formula & space group & functional & inverse volume compressibility [GPa] \\
\hline
VAsW2O10 & Pmn21 & ML-r2SCAN+U & 43 \\
PPtTm & P-6m2 & ML-DFT-r2SCAN & 138 \\